Rough figures, taken from calculations and perturbed at random.

If approximate DFT-HSE06 is used for the interface of In₀.₂₅Ga₀.₇₅N grown on (0001) GaN, the resulting valence band offset Ev(In₀.₂₅Ga₀.₇₅N) − Ev(GaN) is 0.34 eV.
[approximate DFT-HSE06] The valence band offset Ev(Al₀.₂₅Ga₀.₇₅N) − Ev(GaN) for the interface of Al₀.₂₅Ga₀.₇₅N grown on (0001) GaN is -0.14 eV.
Question: For the interface of Si on Si0.75Ge0.25(001) (remark: the alloy is an ordered stand-in), what is the valence band offset Ev(Si) − Ev(Si₀.₇₅Ge₀.₂₅) in approximate DFT-r2SCAN? Answer: about -0.01 eV.
Approximate DFT-r2SCAN valence band offset Ev(Si) − Ev(Si₀.₇₅Ge₀.₂₅) for the interface of Si on Si0.75Ge0.25(001) (remark: the alloy is an ordered stand-in): -0.10 eV.
For the interface of Al0.5Ga0.5As on GaAs(001), the valence band offset Ev(Al₀.₅Ga₀.₅As) − Ev(GaAs) expected from approximate DFT-r2SCAN is about -0.49 eV.
